cubic SiGe (110) contacted by tetragonal Ni3P (100) | ML-r²SCAN+rVV10 with HSE06 band edges (remark: this method failed a lab check) | Schottky barrier Φn: 0.78 eV
Li2AlO(BiO3) (P21/c), (110) surface, from the bulk band edges | ML-r²SCAN | VBM depth below vacuum: 5.78 eV
CaGdMg8MnNi8 (Imm2) | ML-GGA-PBEsol | intrinsic resistivity at 300 K: 25.8 μΩ·cm
SrAuScS3 (Pnma) | ML-r²SCAN | effective mass of electrons: 0.88 m0
Lu2CoRu3 (R-3m) | ML-HSE | estimated VBM–CBM gap: 0.00 eV
Nb2Se9 (P-1), (1-10) surface, from the bulk band edges | ML-HSE | VBM depth below vacuum: 5.29 eV
monoclinic SrNb2O6 (010) contacted by face-centered cubic Pt (111) | ML-r²SCAN+rVV10 with HSE06 band edges (remark: this method failed a lab check) | Schottky barrier Φn: 1.23 eV
amorphous Si68Al32 oxynitride with 30% N | ML-r²SCAN+rVV10 (remark: a learned potential made the glass) | formation energy per atom (E_form): -2.38 eV per atom
ZnTeO3(H2O) in bilayer form | ML-r²SCAN+rVV10 (remark: this method failed a lab check) | work of adhesion (Wad): 0.382 J/m^2
CaIn3Bi2 (C2/c) | ML-HSE | estimated VBM–CBM gap: 0.00 eV
CaMg3H9Os2 (111) (P1) | ML-r²SCAN+rVV10 | surface energy γ: 0.79 J/m^2
K4Th4Te3Se6S (P4/mmm) | ML-r²SCAN+rVV10 | effective mass of holes: 0.79 m0
Ce2Rh3Ge5 (Ibam) | ML-r²SCAN | plasma frequency ωp: 1.87 eV
Ca2MgP2 (Ibam) | ML-r²SCAN+rVV10 | effective mass of electrons: 0.50 m0
Ca2Au4Mg3Sn (P63mc) | ML-r²SCAN | plasma frequency ωp: 3.99 eV
MnNiPtIn (I-4m2) | ML-r²SCAN | formation enthalpy: -0.41 eV per atom
junction between HgMgS (Hg content 6.25%) and InGaAs (In content 37.5%), strained to GaAs (110) | ML-HSE06 with spin–orbit coupling (remark: this method failed a lab check) | valence-band offset (Hg0.0625Mg0.9375S minus In0.375Ga0.625As): -2.40 eV
OsCu3 (Pnma), Cu–Os exchange defect, charge: 0 | ML-r²SCAN | antisite pair formation energy (nearby sites): 0.21 eV
VCu7Si2Te2Se8 (I41/a), selenium diffusing interstitially, path: the easiest | ML-HSE06 on a learned potential's paths | migration energy barrier: 0.46 eV
amorphous W63Si37 | ML-r²SCAN (remark: a learned potential made the glass) | formation energy per atom (E_form): 0.13 eV per atom
La3Al3Tl4IrC7 (112) (P-4m2) | ML-r²SCAN | WF: 3.41 eV
Ta contact on AlSb (110) | ML-r²SCAN | interfacial energy: 0.91 J/m^2
BiInSn (F-43m) | ML-r²SCAN | plasma frequency ωp: 4.74 eV
Sr2WS5 (I4mm) | ML-HSE | estimated VBM–CBM gap: 0.86 eV